# Output of a DFT surrogate for materials that may not exist

With ML-r²SCAN+rVV10, we obtain for TlH3Br4 in R-3c, No. 167 a mh* of 1.07 m0. With ML-r2SCAN meta-GGA, we obtain for Ge2ReO6 (10-10) in P-31m, No. 162 an IP of 5.97 eV. With ML-r2SCAN meta-GGA, we obtain for Ag4Ni12CuCo3 in I-4m2, No. 119 an estimated band gap Eg of 0.00 eV. With an ML model of a learned potential, we obtain for glassy Ge–Sb–Te–S (33 at.% Ge, 5 at.% Sb, 42 at.% Te and 20 at.% S) a ρ of 4.76 g/cc. Calculations on GaFeAl2 in Fm-3m, No. 225 with ML-r²SCAN, quasi-harmonic to first order yield a r²SCAN orientation-averaged coefficient of linear thermal expansion at 300 K of 16.1 ppm/K. With ML-r²SCAN+rVV10, we obtain for a dilute Au solute in Sb in R-3m a solution enthalpy referenced to the pure solute element of 0.64 eV. With ML-r²SCAN+rVV10 with HSE06 band edges, we obtain for NiAl (110) bonded to Mg-terminated KMgF3 (001) a Schottky barrier to the conduction band of 4.27 eV. With ML-r²SCAN+rVV10, we obtain for amorphous Co60N40 at 2.589 g/cm³ (remark: a learned potential made the glass) a Young's modulus E of 201 GPa. Calculations on the Ti host with Pt solute at T = 500 K with ML-r2SCAN meta-GGA yield a grain-boundary segregation free energy ΔG_seg of -0.43 eV. Calculations on glassy Ge–Si–Se (6 at.% Ge, 23 at.% Si and 71 at.% Se) with ML-r²SCAN+rVV10 (remark: a learned potential made the glass) yield a ΔEf of -0.31 eV/atom. Calculations on a neutral N vacancy in HfZr5N3 in Cmmm (N-rich) with ML-r²SCAN+rVV10 yield an energy of formation of 4.30 eV. Calculations on AgGeSbO5 in C2/c, No. 15 with ML-r2SCAN meta-GGA (remark: without LO-TO splitting) yield a maximum zone-center phonon frequency (no LO-TO splitting) of 868 cm⁻¹. With ML-r2SCAN meta-GGA, we obtain for Cs2N2O5 in Ima2, No. 46 an elastic shear modulus of 6.7 GPa. Calculations on an In0.75Al0.1875Ga0.0625As/AlSb heterostructure, coherently strained to (001)-oriented In0.125Al0.875Sb with ML-HSE06 + spin-orbit coupling (remark: this method failed a lab check) yield a conduction band lineup (second layer measured from the first layer) of 1.25 eV. Calculations on Ir (111) bonded to SrMoO3 (110) with ML-r²SCAN+rVV10 (remark: this method failed a lab check) yield an ideal work of separation (W_sep) of 2.17 J m-2. With ML-r²SCAN with HSE06 band edges, we obtain for Sr on Ca's site in CaScF5 in C2/c (in the growth that favours it most) (remark: further charges may be stable) a formation energy with the Fermi level at midgap of 0.08 eV. Calculations on SrNa3B5O10 in P-1, No. 2 with ML-r2SCAN meta-GGA yield an elastic shear modulus of 24.4 GPa. Calculations on Al9Mg6K10 in P2_1/c, No. 14 with ML-r2SCAN meta-GGA (remark: without LO-TO splitting) yield a maximum zone-center phonon frequency (no LO-TO splitting) of 380 cm⁻¹. Calculations on Br on O's site in CaIn2O4 in Fd-3m with ML-HSE06 hybrid DFT (remark: further charges may be stable) yield a (+1/0) charge transition level above the VBM of 3.55 eV. With ML-r²SCAN+rVV10 with HSE06 band edges, we obtain for trigonal Ti6O (0001) on GaSe (0001) (P6_3/mmc) (remark: this method failed a lab check) a Schottky barrier to the conduction band of 1.26 eV. With ML-HSEsol, we obtain for Ba24Ge5WO36 in P-3 a ΔEf of -2.61 eV/atom. Calculations on Ga in Cu at 700 K with ML-r2SCAN meta-GGA yield a grain-boundary segregation free energy ΔG_seg of -0.22 eV. Calculations on C10H9CdNO8 in P-1, No. 2 with ML-HSE06 hybrid DFT yield an estimated band gap Eg of 4.05 eV. Calculations on FeSc2Si2 (010) in C2/m, No. 12 with ML-r2SCAN meta-GGA yield a work function φ of 4.04 eV. With ML-r²SCAN+rVV10, we obtain for Cr(110) on NiGe(111) (MnP structure) (remark: this method failed a lab check) an ideal work of separation (W_sep) of 3.51 J m-2. With ML-r2SCAN meta-GGA, we obtain for Th6Sn2As2Pb2O23 in Cm, No. 8 (remark: without LO-TO splitting) a maximum zone-center phonon frequency (no LO-TO splitting) of 803 cm⁻¹. Calculations on BiMg4Sb7Te8Se8 (011) in P-1, No. 2 with ML-r2SCAN meta-GGA yield an IP of 5.31 eV. Calculations on AlLa3Se6 in Cmc2_1, No. 36 with ML-HSE06 hybrid DFT yield an estimated band gap Eg of 2.71 eV. With ML-r2SCAN meta-GGA, we obtain for V3Hg2Sr2KO12 in I4_1/acd, No. 142 a bulk modulus K of 80 GPa. Calculations on glassy Sr0.63Al0.25B0.12Ox with ML-r²SCAN+rVV10 (remark: a learned potential made the glass) yield a ΔEf of -3.13 eV/atom. Calculations on the B_Ni + Ni_B antisite pair in NiNdBN in P4/nmm, No. 129 (charge: 0) with ML-r2SCAN meta-GGA yield a close anti-site pair energy of 2.20 eV. With ML-r²SCAN with HSE06 band edges, we obtain for a PtGa2/Si (111) stack (remark: this method failed a lab check) a Schottky barrier to the conduction band of 0.75 eV.